Estimates, from a fitted model

# ML-estimated band-gap energy [electron-volts]; ML-estimated thermal conductivity k [W/(m K)]; ML-estimated microhardness [GPa]
GeO1.94Te0.06 4.0 10.7 8.4
La4Ge3Se6O6 2.5 1.53 4.06
La2O2.85S0.15 4.9 2.95 5.8
Ba2Ag0.08Cu0.92Cl2O2 2.1 2.41 2.90
germanium diphosphide (GeP2) 1.5 13.1 4.49
Cu4AgP3O12 2.2 2.39 5.8
GaAs0.77Bi0.23 0.48 6.8 4.66
PdGeSe3 1.6 4.53 1.47
Nd6Al2SiSe14 2.0 0.74 3.93
hexagonal SmCd3As3 (#194) 0.43 2.02 2.66
LaBiTeSeO 0.25 1.08 1.73
Sm2EuMgO5 2.6 2.75 8.9
YCu2Bi2Se2F2.4O1.6 1.1 0.84 2.39
Bi2S0.9I2O11Cl0.1 3.8 0.85 2.15
Tm0.97Gd0.03Ni0.96Bi 0.03 2.97 4.24
Ce0.98Zr0.02O2 3.3 10.6 8.6
Tl0.95Ba0.05Se 0.9 0.368 0.71
Ge0.75H2O6Si0.25Te 4.3 2.89 3.80
Cu0.9Fe0.1O 1.6 3.95 5.2
Cs2PdAs2.4P5.6 1.4 1.46 3.11
K0.97Cs0.03I 6.0 2.04 0.082
Ba0.85Y0.15TiO3 3.3 2.43 7.3
Eu2S3 1.7 1.92 2.93
monoclinic Hf0.97Ta0.03S3 (#11) 2.0 4.29 3.26